Machine-learning estimates, not calculations

When tetragonal TiH2(101) deposited on cementite-type Cr3C(011) is calculated with estimated r²SCAN+rVV10, the work per unit area to separate the interface into two free surfaces is 3.6 J m⁻². When cubic CoGa(110) deposited on rhombohedral PdCoO2(01-12) is calculated with estimated r²SCAN+rVV10, the work per unit area to separate the interface into two free surfaces is 2.3 J m⁻².